Rough figures, taken from calculations and perturbed at random

Task: estimate the approximate HSE result for the Ga-Mg pair (Ga_Al–Mg_Al) in alpha-Al₂O₃ [R3̄c, rhombohedral].
Answer: trap level E_t − E_v (0/-1) 0.29 eV

Q: What does approximate HSE give for the O-Sc pair (O_C–Sc_Si) in 4H-SiC [P6₃mc, hexagonal]?
A: The trap level E_t − E_v (+1/0) is 2.07 eV.

Q: What does approximate HSE give for the Hf-Si pair (Hf_Zr–Si_Zr) in monoclinic ZrO₂?
A: The trap level E_t − E_v (+1/0) is 0.76 eV.

Task: estimate the approximate HSE result for the Ca-Ca pair (Ca_Y–Ca_Y) in cubic Y₂O₃ (remark: the host may rearrange around Ca_Y–Ca_Y(+1)).
Answer: trap level E_t − E_v (+1/0) 0.08 eV

Task: estimate the approximate HSE result for the Be-C pair (Be_Ga–C_O) in beta-Ga₂O₃ [C2/m, monoclinic].
Answer: trap level E_t − E_v (+1/-1) 3.25 eV

Q: What does approximate HSE give for a vacancy of N next to interstitial H in beta-Si3N4 [P63/m] (remark: v_N–H_i(-4) may not be converged; at or just beyond a band edge in HSE06)?
A: The trap level E_t − E_v (-3/-4) is 5.55 eV.

Task: estimate the approximate HSE result for the N-Ta pair (N_O–Ta_Hf) in HfO₂ [Pca2₁, orthorhombic] (remark: some electrons of N_O–Ta_Hf(-6) may be the host's own; N_O–Ta_Hf(-6) may not be converged; some electrons of N_O–Ta_Hf(-8) may be the host's own; N_O–Ta_Hf(-8) may not be converged).
Answer: trap level E_t − E_v (-6/-8) 5.8 eV

Q: What does approximate HSE give for the Ca-vacancy pair (Ca_Ga–V_N) in GaN?
A: The trap level E_t − E_v (+2/+1) is 0.85 eV.

Task: estimate the approximate HSE result for the As-H pair (As_Si–Hᵢ) in quartz (SiO₂) [P3₂21, trigonal].
Answer: trap level E_t − E_v (0/-2) 6.76 eV

Q: What does approximate HSE give for the Au-Ga pair (Au_Si–Ga_Si) in Si (remark: at or just beyond a band edge in HSE06)?
A: The trap level E_t − E_v (+2/+1) is -0.33 eV.